Estimated by a model fitted to DFT

1. 4H-carborundum, complex of a substitutional P impurity at the Si site and a substitutional Zn impurity at the C site: ML-estimated DFT-HSE06 Eb for (P_Si-Zn_C) (q = +1) formed from P_Si (q = +1) + Zn_C (q = 0) (isolated defects minus complex) 1.08 eV